These notes report only estimates from a machine-learned model of what the named methods would give, not calculations or measurements. Some random noise has been added.

For the binding energy (positive if they attract) (between neutral defects) for a defect pair of a substitutional O impurity at the N site and S in an interstitial position in wurtzite GaN (P6$_3$mc), the ML-estimated HSE06 value is about 2.6 eV.
With ML-estimated r2SCAN, the segregation energy (minimum dopant energy over interface sites minus its energy within the semiconductor) for the Al interstitial at the plane of contact between CoSi and SiGe(110) (remark: an idealized interface) is -3.0 eV.
For the O-Ta pair (Oᵢ–Taᵢ) in zinc-blende SiGe (F4̄3m, ordered alloy), we find the ML-estimated HSE06 pairing energy (neutral pair from neutral constituents, positive means attraction) to be 0.4 eV.
With the ML-estimated r2SCAN+rVV10 functional, the work of separation after relaxation for Al<sub>2</sub>O<sub>3</sub>(0001) (corundum structure) covered first with O at a dose of 1.0e15 cm^-2 and then with Rh(111) (remark: this method failed a lab check: a work of adhesion's change between two substrates) works out to 1.2 J/m².
At the ML-estimated HSE06 level, the binding energy (positive if they attract) (between neutral defects) for the (Cu_i–Ru_i) defect complex in Ge is about 0.71 eV.
Property: dopant segregation energy; system: the C-on-Si substitution at an interface site in the Ni<sub>5</sub>Ga<sub>3</sub>/Si(111) stack (remark: an idealized interface); ML-estimated r2SCAN value: -0.3 eV.
The interstitial binding energy (relative to the existing neutral cluster and a distant neutral interstitial, positive if bound) obtained with ML-estimated HSE06 for an extra Ru atom between lattice sites held at the Ga2V complex in diamond-cubic Ge (Fd-3m) is about 3.5 eV.
Modelling the Cu(001)/Pd<sub>2</sub>Si(11-21) (Fe2P type) junction incorporating an amount of B equivalent to 0.56 ML (remark: this method has passed no lab check, and failed one on pairs that react) with ML-estimated r2SCAN+rVV10, one finds that the separation energy per unit area (after relaxation, impurity kept on the side that minimizes the energy) is 2.2 J/m².
When the Zr_i defect at the interface of YCu<sub>2</sub> on SiGe(100) (remark: an idealized interface) is treated with ML-estimated r2SCAN, the segregation energy (final minus initial energy as the dopant leaves the semiconductor interior for the best interface site) is -2.8 eV.
Evaluating the relaxed work of adhesion for the Pd(111)/ZnO(11-20) (wurtzite type) interface after the addition of 13.8 Cl atoms per square nanometre (remark: not checked against measurements) with ML-estimated r2SCAN gives about 0.39 J/m².
Applied to a vacancy on the O sublattice neighboring a Cr-on-Ti substitution in tetragonal SrTiO₃ (#140), ML-estimated HSE06 gives the E_bind for neutral defects (isolated defects minus complex) as about 2.6 eV.
Q: What is the ML-estimated HSE06 binding energy E<sub>b</sub> (> 0 is attractive) for neutral pair from neutral constituents for Sc on Si's site next to interstitial N in zinc-blende SiGe (F-43m, an ordered alloy)? A: 1.8 eV.
Result for the F interstitial trapped by a monovacancy with four P substituted in its first shell in germanium, ML-estimated HSE06 level, attachment energy (one extra neutral interstitial joining a neutral cluster, positive if bound): about 1.0 eV.
The relaxed work of separation (cost per unit area of detaching the film, with the impurity on the more favourable face) obtained with ML-estimated r2SCAN+rVV10 for the interface between Sn(100) and Ti-terminated Ti<sub>2</sub>GaC(0001) (211 MAX type) containing Cl at 0.70 monolayer coverage (remark: this method has passed no lab check, and failed one on pairs that react) is about 0.5 J/m².
We consider an extra vanadium atom on the monolayer and Zr substituting for Mo on neighbouring sites in 1L-MoS<sub>2</sub>, for which the ML-estimated HSE06 defect binding energy (pair and separate parts all uncharged, positive means bound) is 2.0 eV.
Question: For the interface between Ru(0001) and HfO<sub>2</sub>(001) (baddeleyite structure) containing O impurities at 3.8e14 cm⁻² (remark: not checked against measurements), what is the work of separation (relaxed, with the impurity staying on whichever surface gives the lower energy) in ML-estimated r2SCAN? Answer: 1.29 J/m².
Method: ML-estimated r2SCAN; property: bulk-to-interface transfer energy (dopant energy at the best interface site minus that in the semiconductor); structure: a single Sc interstitial at the interface of Pd on Si(111) (remark: an idealized interface); value: about -2.7 eV.
Evaluating the minimum segregation energy (interface minus semiconductor interior, at the most favourable site) for an extra Li atom between lattice sites at the interface that SiGe(100) forms with Lu (remark: an idealized interface) with ML-estimated r2SCAN gives -0.3 eV.
